These calculated values have been blurred a little, so none is exact.

The predicted migration barrier in the (0 0 1) plane for diffusion of interstitial Ar in corundum Al$_2$O$_3$ (neutral) (remark: The lowest form's or the saddle's largest moves, in the smaller cell and then in HSE06, add up to over 0.8 Å, so HSE06's value is less sure), using approximate r²SCAN, is about 1.1 eV.
Our approximate r²SCAN with HSE06 band edges estimate of the p-type Schottky barrier height for the TiPdGe–AlN(0001) interface (remark: this method failed its lab check) is about 2.36 eV.
Applied to F on O's site next to N on O's site in theta-Al2O3 (C2/m), approximate HSE gives the transition level ε(0/2−) measured down from the CBM as 0.2 eV.
The value we adopt for the approximate r²SCAN activation energy for diffusion (E$_a$) of the Mo–vacancy pair moving on the Ag sublattice in fcc Ag is about 1.5 eV.
